# Approximate values from a learned model for real and hypothetical materials (not first-principles results)

| formula | symmetry | case | method | remark | result |
|---|---|---|---|---|---|
| amorphous Ga6Ge7Te87 | - | - | ML-r2SCAN+rVV10 | a learned potential made the glass | tensile modulus 19.8 GPa |
| Fe3Ag(111) surface | Pm-3m | - | ML-BEEF-vdW, on RPBE's structures | - | O adsorption energy (BEEF-vdW) -0.85 eV |
| amorphous Si0.75Sr0.19Ti0.06O1.63N0.12 | - | - | ML-DFT-r2SCAN | a learned potential made the glass | energy of formation -2.87 eV atom⁻¹ |
| Ba2Ti3O8(131) surface | Cmmm | from the bulk band edges | ML-DFT-HSE06 | - | E_vac − E_VBM 6.40 eV |
| Al3Ge2Sb3 | R3m | - | ML-DFT-r2SCAN | - | elastic shear modulus 34.8 GPa |
| Ra2ZnTeSe3S3 | P21 | - | ML-DD-r2SCANH with spin-orbit coupling | - | predicted band-gap energy 2.19 eV |
| CaSc2O4(100) [Pnma] contacted by WB(001) [I41/amd] | - | - | ML-r2SCAN+rVV10 with HSE06 band edges | this method failed a lab check | ΦBn 2.37 eV |
| Ca2Sb2O2S3(001) surface | C2/m | from the bulk band edges | ML-DFT-HSE06 | - | E_vac − E_VBM 4.96 eV |